Formula & Space group & Case & Theory & Remark & Result \\
\hline
Imm2 Cu2SnTe3(010) on R-3m KSmS2(0001) & - & - & ML-r2SCAN+rVV10 & this method failed a lab check & work of separation 0.24 J/m² \\
Y$_4$Ti$_3$O$_{12}$ & I$\bar{4}$3d & paired Y-on-Ti and Ti-on-Y antisites, charge: 0 & ML-DFT-r2SCAN & - & energy to exchange two nearby atoms 2.41 eV \\
glassy In–Ga–Sn–W–O (15.7 at.% In, 8.6 at.% Ga, 6.4 at.% Sn, 5 at.% W and 64.3 at.% O) & - & - & ML-DFT-r2SCAN & a learned potential made the glass & static dielectric constant 14.8 \\
PtSn contact on Ge(001) & - & - & ML-DFT-r2SCAN & - & interface energy 0.69 J/m² \\
Zn2TeSe & R3m & Sb on Se's site & an ML model of the study of a defect (r2SCAN+rVV10, against HSE06's band edges) & further charges may be stable & defect's formation energy in mid-gap, under the growth that favours it 0.37 eV \\
Ba3MgAl2V2O12 & P1 & - & ML-DFT-HSE06 & - & predicted band gap 4.70 eV \\
(111)-oriented V$_7$Mo$_5$ surface & Pmmm & - & ML-DFT-r2SCAN & - & work function 4.17 eV \\
fcc Au(100)/trigonal La$_2$O$_3$(0001) & - & - & ML-r2SCAN+rVV10 & this method failed a lab check & work of separation 0.86 J/m² \\
K$_3$Mg$_2$Br$_7$ & I4/mmm & - & ML-DFT-r2SCAN & - & predicted band gap 4.37 eV \\
Ba$_8$Mg$_2$Sn$_5$Ge$_5$O$_{30}$ & P$\bar{1}$ & neutral vacancy on the oxygen sublattice, O-rich & ML-DFT-r2SCAN & - & formation energy 3.53 eV \\
Sr$_3$OsN$_3$ & I4/mcm & - & ML-r2SCAN, from the Fermi surface & - & mean plasma frequency 1.06 eV \\
(01$\bar{1}$)-oriented RbAlAs$_2$S$_5$ surface & P1 & - & ML-DFT-r2SCAN & - & surface energy 0.22 J/m² \\
Ho$_3$InN & Pnma & neutral vacancy on the nitrogen sublattice, N-rich & ML-DFT-r2SCAN & - & formation energy 4.74 eV \\
bilayer ThOI2 & - & - & ML-r2SCAN+rVV10 & this method failed a lab check & work of separation 0.240 J/m² \\
Ca8Ta16O31 & Pm & - & ML-DFT-HSE06 & - & predicted band gap 1.56 eV \\
CaCoF4 & I4/mcm & - & ML-r2SCAN+U & without LO-TO splitting & highest zone-center phonon frequency 471 cm⁻¹ \\
(01$\bar{1}$2)-oriented NaLaSe$_2$ surface & R$\bar{3}$m & - & ML-DFT-r2SCAN & - & ionization potential 5.28 eV \\
interface of In$_x$Ga$_{1-x}$P (x = 0.4375) with Ge, (001) orientation, at the in-plane lattice constant of Al$_{0.125}$Ga$_{0.875}$As & - & - & ML-HSE06 with spin–orbit coupling & this method failed a lab check & hole barrier from the first layer into the second -0.99 eV \\
Cu$_2$InGaTe$_2$Se$_2$ & C2 & nitrogen substituting for tellurium & ML-DD-RSH-CAM & further charges may be stable & transition level above valence band (0/-1) 0.09 eV \\
amorphous La36Al23Hf22Sc19 oxide & - & - & ML-DFT-r2SCAN & a learned potential made the glass & static dielectric constant 19.4 \\
(001)-oriented Ti$_6$Fe$_5$Cu surface & Immm & - & ML-DFT-r2SCAN & - & surface energy 2.15 J/m² \\
NaTi$_4$Sb$_4$ & R3 & - & ML-DFT-r2SCAN & - & predicted band gap 0.00 eV \\
Ba3Ta2GeO9 & P63/mmc & - & ML-r2SCAN+U and HSE06 & - & static dielectric constant 46.4 \\
Mn$_5$Be$_5$Fe$_{10}$Si$_{12}$ & P31m & - & ML-DFT-r2SCAN & - & bulk modulus 167 GPa \\
CaMg2P2 & P-3m1 & - & ML-LAK & - & formation energy -1.11 eV per atom \\
(211)-oriented LiMnTe$_2$ surface & I$\bar{4}$2d & - & ML-DFT-r2SCAN & - & surface energy 0.32 J/m² \\
Nb$_6$Te$_2$S$_{15}$O$_4$ & C2/c & - & ML-DFT-r2SCAN & - & hole mass 2.99 m_e \\
TiS$_2$ contact to single-layer TiS$_3$ & - & - & ML-r2SCAN+rVV10 & - & unrelaxed work of separation 0.28 J/m² \\
monolayer α-In2Se3 (tetrahedral In down) on Fe(110) & - & - & ML-r2SCAN+rVV10 with HSE06 band edges & this method failed a lab check & electron barrier 0.36 eV \\
Ba$_4$V$_3$Ga$_4$AgO$_{18}$ & I$\bar{4}$m2 & - & ML-DFT-r2SCAN & - & formation energy -2.58 eV per atom \\
triclinic Er$_2$PbSe$_4$ & P1 & temperature: 300 & ML-r2SCAN+rVV10 & - & mean lattice thermal conductivity with one isotope of each element at 300 K by the Boltzmann equation in r2SCAN 0.78 W/(m K) \\
(101)-oriented Au$_2$(O$_2$)F$_6$ surface & C2/m & - & ML-r2SCAN+rVV10 & - & surface energy 0.21 J/m² \\